A fitted model's guesses:

Task: estimate the ML-r²SCAN result for CCuF2O3Ra (P6_3/m, no. 176).
Answer: Debye temperature 338 K

Task: estimate the ML-r²SCAN result for As2CuMgO7 (C2, no. 5).
Answer: Debye temperature 469 K